{"formula": "amorphous Si9Ge14Te77", "xc": "an ML model of a learned potential", "density [g/cc]": 5.1}
{"formula": "Li₃Sb(110) on a Bi₁₂SiO₂₀(100) substrate", "xc": "ML-r²SCAN+rVV10 with HSE06 band edges", "valence-band offset (Li₃Sb minus Bi₁₂SiO₂₀) [eV]": 2.9}